Output of a DFT surrogate (not calculations):

| Compound | Symmetry | Method | Remark | Result |
|---|---|---|---|---|
| LiLu2AgMg8S12 | #1 | ML-r²SCAN and r²SCAN+rVV10 | - | highest polar LO phonon frequency 415 cm^-1 |
| Mg5Sn2 | #194 | ML-r2SCAN | - | Debye temperature 250 K |
| KAcSiSe4 | #11 | ML-r²SCAN+rVV10 | - | atomization energy per atom 4.44 eV atom⁻¹ |
| Li2CrV2Se6 | #164 | ML-r2SCAN | - | modulus of hydrostatic compression 47 GPa |
| Y3Mg3Pt2Au | #189 | ML-r2SCAN | - | 450 nm reflectance 52.4 % |
| Sc2Ta6Si6As3N3 | R-3m | ML-r2SCAN | - | density 8.80 g/cm3 |
| Mg2YPaN4 | #10 | ML-r2SCAN | - | energy of the next conduction band above the lowest one 0.52 eV |
| Gd3GaO6 (110) (Cmc21)/SnO2 (100) (P42/mnm) heterojunction | - | ML-r²SCAN+rVV10 with HSE06 band edges | 4f levels left out | conduction band step from SnO2 to Gd3GaO6 3.58 eV |
| MgPo | #186 | ML-r2SCAN | - | magnetic moment 0.000 μ_B/atom |
| Li2YSbS4 | #74 | ML-r2SCAN | - | C12 28 GPa |
| LaIr2P | Pm | ML-r²SCAN+rVV10 | - | 550 nm reflectance 51.5 % |
| La3Fe2Rh3O12 | #6 | ML-r²SCAN+U | - | magnetic moment 0.001 μ_B/atom |